* interface of In0.25Ga0.75As0.125Sb0.875 with InAs, strained to GaSb (001): ML-HSE06 + spin-orbit coupling (remark: this method failed a lab check) conduction-band offset (InAs minus In0.25Ga0.75As0.125Sb0.875) -0.65 eV
* AlLi2O4Y (space group P2_1/c), (001) surface, from the bulk band edges: ML-HSE06 VBM depth below vacuum 7.03 eV
* AgCa3Se6 (space group P2_1/m), (100) surface: ML-r2SCAN+rVV10 surface energy γ 0.47 J/m2
* Au15Cu2In2Mn (space group C2/m), (011) surface: ML-r2SCAN E_vac − E_F 4.80 eV
* GaH2O10P3 (space group P2_1/c), (001) surface, from the bulk band edges: ML-r2SCAN VBM depth below vacuum 9.05 eV
* Ba8Hf3O24Ta4 (space group Cmmm): ML-r2SCAN estimated band gap 3.40 eV
* Ag2O4RuZn (space group P-1): ML-r2SCAN hole effective mass m_h* 2.92 m_0
* BeCdSe2 (space group C2/m): ML-r2SCAN+rVV10 average electron effective mass 0.264 m_0
* HfRu on an a-Al2O3 substrate, with 4.5 O/nm² at the interface: ML-r2SCAN (remark: a learned potential made the glass) unrelaxed work of separation 3.37 J/m2
* Al dissolved in Pd at 900 K: ML-r2SCAN GB segregation free energy -0.15 eV
* a-Pr0.7Be0.3O1.35/GaSb heterojunction: ML-r2SCAN with hybrid band edges (remark: a learned potential made the glass; this method failed a lab check; 4f levels left out) conduction-edge offset (Pr0.7Be0.3O1.35 relative to GaSb) 2.38 eV
* Ti (space group P6_3/mmc), dilute Zr solute: ML-r2SCAN impurity solution energy relative to its pure element 0.32 eV
* AgInP2Sr (space group P3m1): ML-r2SCAN B_0 62 GPa
* AlF12GaLa2 (space group Pmn2_1): ML-r2SCAN+U and HSE06 ε_∞ 2.16
* Al2MgTe4 (space group Amm2): ML-r2SCAN ε_∞ 6.34
* Au3S4Ta (space group P-43m), gold-on-tantalum antisite, in the growth limit that most favours this defect: ML-r2SCAN+rVV10 with HSE06 band edges (remark: further charges may be stable) defect formation enthalpy with the Fermi energy at midgap 2.13 eV
* HfGe2 (010) on top of PtAs2 (100): ML-r2SCAN+rVV10 (remark: this method failed a lab check) separation work 2.31 J/m2
* amorphous 43Al2O3–29Sc2O3–28Y2O3 (mol%): ML-HSE06 (remark: a learned potential made the glass) estimated band gap E_g including band-tail states 5.24 eV
* F3Rh (space group Fd-3m): ML-r2SCAN+U and HSE06 ε_∞ 3.08
* In0.3125Ga0.6875Sb/In0.0625Al0.9375Sb on GaSb(001): ML-HSE06 + spin-orbit coupling (remark: this method failed a lab check) valence-band offset (In0.3125Ga0.6875Sb minus In0.0625Al0.9375Sb) 0.49 eV
* O7P2Si (space group P6_3/m), vanadium-on-silicon substitution: ML-r2SCAN with HSE06 band edges (remark: further charges may be stable) (−/0) CTL above the VBM 4.05 eV
* CsH3InHf2ZrSbO12 (space group P1): ML-PBEsol shear elastic modulus 35.6 GPa
* Hf3Tl6Sn4O8F16 (space group Pc): ML-HSE06 estimated band gap 3.69 eV
* amorphous 72.1SnO2–16.3Ga2O3–11.6ZnO (mol%): ML-r2SCAN (remark: a learned potential made the glass) static relative permittivity ε_r 13.9